Machine-learning estimates, not calculations

A pair made of an antimony-on-zirconium substitution and a zinc-on-zirconium substitution in m-O2Zr was studied in surrogate DFT-HSE06, where its binding energy of the complex (positive = bound) for Sb_Zr (q = +1) + Zn_Zr (q = 0) → (Sb_Zr–Zn_Zr) (q = +1) equals 0.32 eV.
Ta_i migration in wurtzite GaN (q=+1) was studied in surrogate DFT-r2SCAN, where its migration barrier equals 1.44 eV.
P on O's site next to interstitial Co in wurtzite ZnO [P63mc] was studied in ML-DFT-HSE06 (remark: shallow levels aren't counted), where its E(+3/+2) - E_VBM equals 0.11 eV.
Te_i migration in β-N4Si3 (q=+2) was studied in surrogate DFT-r2SCAN, where its migration barrier equals 0.24 eV.